Crystal  Space group  System  Functional  Result
K5Ta3Ge5Sb2O25  Pnna  (010) surface  an ML model of the study of adsorption in HSE06+D4 (starting from r²SCAN's structures)  adsorption energy of Cl by HSE06+D4 0.07 eV
Nd₂Rh₂Al  Immm  (001)-oriented surface  ML-RPBE  adsorption energy of N by RPBE -0.71 eV
Ti₂CuLa₃In₂  P-4m2  (112)-oriented surface  ML-RPBE  adsorption energy of H by RPBE -0.91 eV
BaMg₂O₃  P-3m1  (101)-oriented surface  an ML model of the study of adsorption in HSE06+D4 (starting from r²SCAN's structures)  adsorption energy of O by HSE06+D4 2.03 eV
B₂MoSeCl₂O₈  P1  (10-1)-oriented surface  an ML model of the study of adsorption in HSE06+D4 (starting from r²SCAN's structures)  adsorption energy of CO by HSE06+D4 -0.47 eV
Ca₈Fe₃N₈  C2/m  (100)-oriented surface  an ML model of the study of adsorption in HSE06+D4 (starting from r²SCAN's structures)  adsorption energy of N by HSE06+D4 0.00 eV
Sn₆W₃Re  P2₁/m  (10-2)-oriented surface  ML-r2SCAN  adsorption energy of Cl by r2SCAN -1.09 eV
MnZrSe₃  P2₁/m  (30-1)-oriented surface  an ML model of the study of adsorption in HSE06 (starting from r²SCAN+rVV10's structures)  adsorption energy of O by HSE06 0.83 eV
Zr₂AlC  P6₃/mmc  (0001)-oriented surface  an ML model of the study of adsorption in HSE06+D4 (starting from r²SCAN's structures)  adsorption energy of H by HSE06+D4 -1.71 eV
Mo₃Fe  P4₂/nbc  (110)-oriented surface  an ML model of the study of adsorption in HSE06 (starting from r²SCAN's structures)  adsorption energy of OH by HSE06 -1.32 eV
Pr2Ni3P4  P-4m2  (201) surface  ML-RPBE  adsorption energy of H by RPBE -0.19 eV
Mo₁₉Si₅B₁₆  P-4m2  (001)-oriented surface  an ML model of the study of adsorption in HSE06 (starting from r²SCAN's structures)  adsorption energy of O by HSE06 -0.18 eV
ScPt₂Al  Fm-3m  (110)-oriented surface  an ML model of the study of adsorption in HSE06+D4 (starting from r²SCAN's structures)  adsorption energy of H by HSE06+D4 -0.55 eV
CdMg₂Te₃  Cc  (13-3)-oriented surface  an ML model of the study of adsorption in HSE06+D4 (starting from r²SCAN's structures)  adsorption energy of H by HSE06+D4 1.64 eV
RaCdS₂  Pnma  (011)-oriented surface  an ML model of the study of adsorption in HSE06+D4 (starting from r²SCAN's structures)  adsorption energy of H by HSE06+D4 0.94 eV
CdMgS2  I-42d  (110) surface  ML-RPBE  adsorption energy of H by RPBE 1.42 eV
MoGaSm  I4₁md  (001)-oriented surface  an ML model of the study of adsorption in HSE06 (starting from r²SCAN's structures)  adsorption energy of H by HSE06 -0.77 eV
Co₄Zn  R-3m  (0001)-oriented surface  ML-RPBE  adsorption energy of C by RPBE 2.54 eV
Mg₂IrO₄  P-62m  (10-10)-oriented surface  ML-RPBE  adsorption energy of O by RPBE 2.06 eV
HfTaAlN  P-3m1  (0001)-oriented surface  ML-RPBE  adsorption energy of N by RPBE -2.33 eV
WCo₇  P-6m2  (0001)-oriented surface  ML-RPBE  adsorption energy of O by RPBE -0.68 eV
HfMo₃N₆  P2₁/m  (30-1)-oriented surface  an ML model of the study of adsorption in HSE06+D4 (starting from r²SCAN's structures)  adsorption energy of OH by HSE06+D4 -1.11 eV
Zr₈NbZn₂Ni  Pm  (101)-oriented surface  ML-RPBE  adsorption energy of H by RPBE -0.99 eV
Ti3Mo15Y19  P21/m  (011) surface  ML-r2SCAN  adsorption energy of S by r2SCAN -3.88 eV